Surrogate-model predictions

Calculations on N on O's site next to W on Zr's site in monoclinic ZrO2 with ML-predicted HSE06 yield a fixed-charge binding energy for N_O(+4) + W_Zr(+2) → N_O–W_Zr(+6) of -1.2 eV.
Calculations on the Hf_Ga-V_N pair in wurtzite GaN with surrogate HSE06 yield a fixed-charge binding energy for Hf_Ga(+1) + v_N(-1) → Hf_Ga–v_N(0) of 1.16 eV.
Calculations on Al on the Zr site next to a F interstitial in HfZrO4 (Pc) (an ordered alloy) with ML-HSE06 yield a neutral complex dissociation energy of 1.46 eV.
Calculations on a complex of substitutional Sc on the Ga sublattice and Sc replacing a Ga atom in beta-Ga2O3 with ML-HSE06 yield a binding energy (positive if they attract) (Sc_Ga(0) + Sc_Ga(0) → Sc_Ga–Sc_Ga(0)) of 0.06 eV.
With ML-HSE06, we obtain for palladium in place of one germanium atom paired with the germanium vacancy in diamond-cubic Ge (Fd-3m) a binding energy, neutral complex from neutral partners of 1.5 eV.
With ML-estimated HSE06, we obtain for the Be interstitial with a single Nb atom replacing Sc as its nearest neighbour in bixbyite Sc2O3 (remark: shallow levels aren't counted) a thermodynamic +3/+2 level above the valence band of 3.46 eV.
With surrogate HSE06, we obtain for a complex of a single As atom replacing Si and the K interstitial at nearest-neighbour separation in orthorhombic Si2N2O a binding energy associated with As_Si(+1) + K_i(+1) → As_Si–K_i(+2) of -0.71 eV.
Calculations on the nearest-neighbour configuration of an extra Na atom between lattice sites and the Zn_Si substitutional defect in α-quartz SiO2 with ML-HSE06 yield a pair binding energy at total charge -1 of 2.64 eV.
Calculations on Al at an interstitial site in the first coordination shell of Se occupying one O site in theta-Al2O3 (C2/m) with estimated HSE06 yield a stabilization energy of the pair in Se_O(+1) + Al_i(+3) → Se_O–Al_i(+4) of -0.9 eV.
Calculations on a single C atom replacing Sb as a nearest neighbour of the F_i defect in zinc-blende GaSb with estimated HSE06 (remark: shallow levels aren't counted) yield a ε(0/-2) measured down from the conduction band edge of 0.3 eV.
Calculations on a single Li atom replacing Ga directly beside the Be_Zn substitutional defect in InGaZnO4 (P2/m) (an ordered alloy) with surrogate HSE06 yield a binding energy when E_F lies at the conduction band's bottom of 0.09 eV.
With ML-predicted HSE06, we obtain for the O_Hf-V_O pair in monoclinic HfO2 a binding energy (Fermi level at the host's own trapped hole's level) of 0.03 eV.
Calculations on the Ta_Mo-Zr_Mo complex in bulk 2H-MoS2 with ML-estimated HSE06 yield a complex binding energy, Ta_Mo(-1) + Zr_Mo(-2) + 2 h⁺ → Ta_Mo–Zr_Mo(-1) of -0.16 eV.
Calculations on Ga substituting for C in the first coordination shell of the Ge_C substitutional defect in diamond with surrogate HSE06 yield a binding energy (positive if they attract) (Ga_C(+1) + Ge_C(0) → Ga_C–Ge_C(+1)) of 1.36 eV.
Calculations on Si on the Ga site next to a Be interstitial in zinc-blende GaAs with estimated HSE06 yield a binding energy of the +1 complex of 0.4 eV.
Calculations on vacancy-mediated vanadium diffusion on the carbon sublattice in 4H-silicon carbide (2+ charge state) with ML-predicted HSE06 yield a migration barrier of 5.32 eV.